Ca4MgAu (space group P2/m) | ML-r2SCAN meta-GGA | universal anisotropy index 1.36
intermetallic CaYRh (space group I4mm, no. 107) | ML-r2SCAN+rVV10 | universal anisotropy index 0.67
Mg3N2 (trimagnesium dinitride) (space group C2/m, no. 12) | ML-r2SCAN meta-GGA | universal anisotropy index 1.04
Ag2HfF6 (silver hafnium fluoride) (space group P63mc, no. 186) | ML-r2SCAN meta-GGA | universal anisotropy index 1.06
Sr2GaSi (space group Amm2) | ML-r2SCAN meta-GGA | universal anisotropy index 0.209
Sc2SeS2 (space group C2/m, no. 12) | ML-r2SCAN meta-GGA | universal anisotropy index 0.31
intermetallic Pr2Ir3Al (space group P63/mmc, no. 194) | ML-r2SCAN meta-GGA | universal anisotropy index 0.94
SrMgV2O8 (strontium magnesium vanadium oxide) (space group I-4, no. 82) | ML-r2SCAN meta-GGA | universal anisotropy index 1.79
intermetallic CuAgZn6 (space group P4/mmm, no. 123) | ML-r2SCAN meta-GGA | universal anisotropy index 4.1
Mg9V2O12 (space group C2/m) | ML-r2SCAN+U | universal anisotropy index 0.104
Sc3AuAl3Ge2 (scandium gold aluminum germanide) (space group P-62m, no. 189) | ML-r2SCAN meta-GGA | universal anisotropy index 0.56
Ga3RhIn3Ge2 (gallium rhodium indium germanide) (space group P-62m, no. 189) | ML-r2SCAN meta-GGA | universal anisotropy index 0.44
Tc3V3B3As3O11 (space group Pmc21, no. 26) | ML-r2SCAN meta-GGA | universal anisotropy index 0.81
Pt4Pd30ZnSc2La (space group P3m1, no. 156) | ML-r2SCAN meta-GGA | universal anisotropy index 0.49
ThCrGe (thorium chromium germanide) (space group I41md, no. 109) | ML-r2SCAN meta-GGA | universal anisotropy index 0.206
VMgAsO6 (space group P-31c, no. 163) | ML-r2SCAN meta-GGA | universal anisotropy index 0.92
Mg4V9Cd16Ag26Ir12 (space group Pm-3m) | ML-r2SCAN meta-GGA | universal anisotropy index 0.94
AuAgZnAlTi2 (space group P-1, no. 2) | ML-r2SCAN meta-GGA | universal anisotropy index 0.66
intermetallic Rh3PtSn4 (space group Pm, no. 6) | ML-r2SCAN meta-GGA | universal anisotropy index 1.83
intermetallic CaZn2Al5 (space group Immm, no. 71) | ML-r2SCAN meta-GGA | universal anisotropy index 0.51
CaIBrO4 (space group Pmmn, no. 59) | ML-r2SCAN+rVV10 | universal anisotropy index 1.92
BaWAs2O8 (space group P-3, no. 147) | ML-r2SCAN+U | universal anisotropy index 1.21
intermetallic Ti4VPd (space group P-3m1, no. 164) | ML-r2SCAN meta-GGA | universal anisotropy index 0.53
intermetallic Mg3In3Ni2Rh4 (space group P1, no. 1) | ML-r2SCAN meta-GGA | universal anisotropy index 0.77